Machine-learning estimates, not calculations

{"compound": "3C-SiC", "system": "Al_Si substitutional defect as a nearest neighbour of La on the C sublattice", "method": "ML-HSE06", "fixed-charge binding energy (q = 0) [eV]": 1.2}
{"compound": "Hf0.5Zr0.5O2 in hafnia's polar orthorhombic form, with Hf and Zr in alternate (001) planes", "system": "nearest-neighbor pair of substitutional Zn on the Hf sublattice and Y substituting for Zr", "method": "ML-HSE06", "remark": "shallow levels aren't counted", "ε(0/-1) above the valence band maximum [eV]": 0.87}
{"compound": "HfO2", "space_group": "Pca21", "system": "one Cu atom in an interstitial position in the first coordination shell of Ta substituting for Hf", "method": "surrogate HSE06", "binding energy of the neutral pair [eV]": 0.91}
{"compound": "rock-salt MgO", "system": "V_Mg vacancy next to a fluorine atom at an interstitial site", "method": "ML-HSE06", "remark": "shallow levels aren't counted", "(-2/-3) level measured from the valence band maximum [eV]": 2.82}
{"compound": "θ-Al2O3", "system": "Cl on O's site next to interstitial N", "method": "estimated HSE06", "binding energy (positive if they attract) (Cl_O(+1) + N_i(+1) → Cl_O–N_i(+2)) [eV]": -0.63}
{"compound": "wurtzite GaN", "system": "W_Ga–V_Ga pair in the 0 charge state", "method": "ML-predicted HSE06", "energy barrier for diffusion (excluding formation) [eV]": 3}